Rough figures, taken from calculations and perturbed at random

Calculations on a nearest-neighbor pair of a Ta_Hf substitution and S in place of one O atom in monoclinic HfO2 with approximate HSE06 (remark: a level of S_O–Ta_Hf may be missing) yield a +1/0 thermodynamic level (from VBM) of 4.25 eV. With approximate HSE06, we obtain for substitutional Ti on the Al sublattice paired with a Zr_Al substitution in α-Al2O3 (R-3c) a +2/+1 level relative to the VBM of 4 eV.